Estimates for ideal, clean interfaces

Compound	Method	Remark	Interfacial work of separation [J/m^2]
Immm V3B4(001) on P63/mmc Dy(0001)	ML-r2SCAN+rVV10	-	3.58
BaTiF6 (11-20)/TbVO4 (100) stack	ML-r2SCAN+rVV10	-	0.5
HfB2 (0001)/CuAl2 (110) stack	ML-r2SCAN+rVV10	-	3.87
NiB (110)/CuAl (001) stack	ML-r2SCAN+rVV10	-	3.28
Ti2InN (0001)/cubic ZrO2 (111) stack	ML-r2SCAN+rVV10	this method failed a lab check: work of separation	2.46
PbTe (110)/IrSb3 (110) stack	ML-r2SCAN+rVV10	-	0.98
Pb (100)/RuO2 (100) stack	ML-r2SCAN+rVV10	-	1.13
P-62m TaN(11-20) on Fm-3m GdSb(100)	ML-r2SCAN+rVV10	-	2